Please note that all values here are machine-learned estimates of the indicated method's results, not actual calculations or measurements. Some random noise has been added.

In ML-predicted HSE06, the pairwise binding energy associated with the first-neighbour pair formed by Co at an interstitial site and P substituting for Si in SiGe (remark: all defects neutral) is 1.1 eV.
Q: What is the ML-predicted HSE06 interstitial binding energy (relative to the existing neutral cluster and a distant neutral interstitial, positive if bound) for interstitial Mo trapped by a monovacancy with one In substituted in its first shell in Ge (Fd-3m)? A: about 2.4 eV.
For a defect pair in SiGe, ordered as zinc blende (the real alloy is random) with one O atom in place of a host Ge atom next to Li at a site normally held by Si, the neutral-state binding energy at the ML-predicted HSE06 level of theory is 2.9 eV.
Based on ML-predicted HSE06, the neutral-interstitial binding energy for Ge (Fd-3m) containing one Hf atom in an interstitial position attached to a vacancy with three N on neighbouring lattice sites is estimated at about 4.55 eV.
The interstitial trapping energy obtained with ML-predicted HSE06 for silicon containing a single Au interstitial attached to the Zn3V complex (remark: all defects neutral) is about 3.96 eV.
The ML-predicted HSE06 value of the defect binding energy (pair and separate parts all uncharged, positive means bound) for Se on the Si sublattice with Au at an interstitial site as its nearest neighbour in silicon is 0.86 eV.
ML-predicted HSE06 overall binding energy for a dopant-vacancy complex of composition SBe2V in germanium (remark: all defects neutral): 3.5 eV.
Evaluating the total association energy (energy released when the vacancy and all dopants come together, all species neutral) for the BBe3V cluster in silicon with ML-predicted HSE06 gives 4.8 eV.
The value we adopt for the ML-predicted HSE06 pair binding energy of a defect pair in germanium with Ca on the Ge sublattice next to substitutional H (remark: all defects neutral) is 2.6 eV.
Using ML-predicted HSE06, we find that the capture energy (drop in energy on adding one neutral interstitial to the neutral cluster) for the complex formed when the Ta_i defect joins a dopant-vacancy complex of composition Ga2V in Si (Fd-3m) is 3.2 eV.
In the ML-predicted HSE06 description of a defect pair in SiGe with a single Br atom replacing Ge next to one Cr atom in an interstitial position, the neutral binding energy (referenced to the two isolated neutral defects, positive if pairing is favoured) is 1.9 eV.
